Predictions of a model fitted to DFT for materials that may not exist.

When rhombohedral Bi₄Ca [R3̄m, no. 166] is calculated with ML-r2SCAN+rVV10, the Young's modulus is 32.8 GPa.